These calculated values have been blurred a little, so none is exact

gallium mononitride, arsenic–calcium defect pair (AsN–CaGa) / approximate HSE06 (remark: As_N–Ca_Ga can rearrange into a lower defect) / Eb for n-type limit, EF = Ec (energy cost of separating the pair): -0.55 eV
elemental silicon, carbon–vacancy pair (CSi–VSi) / approximate HSE06 (remark: the host may rearrange around v_Si(-2)) / Eb for (C_Si–v_Si)^{2-} formed from C_Si^{0} + v_Si^{2-} (energy cost of separating the pair): 0.04 eV
3C-carborundum, carbon–carbon defect pair (CSi–CSi) / approximate HSE06 / transition level ε(+/2+) measured from the VBM: 0.71 eV
aluminium nitride, migration of the Fe_Al–v_Al pair, q = -3, unpaired electrons: 5 / approximate r²SCAN / migration barrier within the (0 0 1) plane: 2.55 eV
hexagonal boron nitride, magnesium–vacancy defect pair (MgB–VN) / approximate HSE06 / Eb for (Mg_B–v_N)^{0} formed from Mg_B^{-} + v_N^{+} (energy cost of separating the pair): 4.51 eV
ferroelectric orthorhombic hafnium(IV) oxide, scandium–strontium defect pair (ScHf–SrHf) / approximate HSE06 / Eb for EF = Ev + Eg/2 (energy cost of separating the pair): -0.4 eV
Al2O3 (R-3c), As migration by the interstitial mechanism, corundum, charge +5 / approximate r²SCAN (remark: r2SCAN's barrier changed by +0.56 eV from the smaller supercell to the larger, so it may not be converged in the cell's size) / E_mig for 3D diffusion: 4.7 eV
beta-gallium sesquioxide, hafnium–lithium defect pair (HfGa–LiGa) / approximate HSE06 / Eb for (Hf_Ga–Li_Ga)^{+} formed from Hf_Ga^{+} + Li_Ga^{0} (energy cost of separating the pair): 0.57 eV
ordered Hf0.5Zr0.5O2 (Pc), fluorine–silicon defect pair (FO–SiHf), ordered alloy / approximate HSE06 (remark: some electrons of F_O–Si_Hf(-2) may be the host's own; some electrons of F_O–Si_Hf(-3) may be the host's own) / transition level ε(3-/2-) measured from the VBM: 5.15 eV
wurtzite ZnO (P63mc), Ag on Zn's site next to S on O's site / approximate HSE06 (remark: the host may rearrange around S_O(+2)) / Eb for (Ag_Zn–S_O)^{3+} formed from Ag_Zn^{+} + S_O^{2+} (energy cost of separating the pair): 2.37 eV
cubic yttrium sesquioxide (Ia-3), silicon–zirconium defect pair (SiY–ZrY) / approximate HSE06 / Eb for neutral pair from neutral constituents (energy cost of separating the pair): 1.36 eV